Q: What does ML-r2SCAN give for Rb6Li4GeSe3S4 (C2/m)?
A: The maximum polar-mode LO frequency ωLO is 429 cm-1.

Task: estimate the ML-r2SCAN result for NdBiO2Br2 (P4mm).
Answer: maximum polar-mode LO frequency ωLO 526 cm-1

Q: What does ML-r2SCAN+rVV10 and r2SCAN give for ZnInSbTe (R3m)?
A: The maximum polar-mode LO frequency ωLO is 206 cm-1.

Task: estimate the ML-r2SCAN+rVV10 and r2SCAN result for AgCd2GaSe2S2 (Cm).
Answer: maximum polar-mode LO frequency ωLO 356 cm-1

Q: What does ML-r2SCAN give for Sr2LaInO5 (Cmc21)?
A: The maximum polar-mode LO frequency ωLO is 592 cm-1.

Task: estimate the ML-r2SCAN result for NaYSe2 (R-3m).
Answer: maximum polar-mode LO frequency ωLO 245 cm-1

Q: What does ML-r2SCAN+U+rVV10 and HSE06 give for Rb2NaVCl6 (Fm-3m)?
A: The maximum polar-mode LO frequency ωLO is 356 cm-1.

Task: estimate the ML-r2SCAN and r2SCAN+rVV10 result for Cd3Ti2O7 (Cmc21).
Answer: maximum polar-mode LO frequency ωLO 764 cm-1

Q: What does ML-r2SCAN and r2SCAN+rVV10 give for Cd2ZnAsP (Pm)?
A: The maximum polar-mode LO frequency ωLO is 318 cm-1.

Task: estimate the ML-r2SCAN and r2SCAN+rVV10 result for Na4Zr5O12 (P-3m1).
Answer: maximum polar-mode LO frequency ωLO 834 cm-1

Task: estimate the ML-r2SCAN and r2SCAN+rVV10 result for In4SnGeS8 (I212121).
Answer: maximum polar-mode LO frequency ωLO 335 cm-1

Q: What does ML-r2SCAN and r2SCAN+rVV10 give for Bi3LuS6 (R-3)?
A: The maximum polar-mode LO frequency ωLO is 315 cm-1.

Q: What does ML-r2SCAN give for Hg3Cd4O6(OH)Cl (P-1)?
A: The maximum polar-mode LO frequency ωLO is 2896 cm-1.

Task: estimate the ML-r2SCAN and r2SCAN+rVV10 result for Cu6TeI2O5 (Fddd).
Answer: maximum polar-mode LO frequency ωLO 640 cm-1

Q: What does ML-r2SCAN give for CsRbNa2S2 (P4mm)?
A: The maximum polar-mode LO frequency ωLO is 270 cm-1.

Q: What does ML-r2SCAN give for Na2CaCl4 (Pbam)?
A: The maximum polar-mode LO frequency ωLO is 296 cm-1.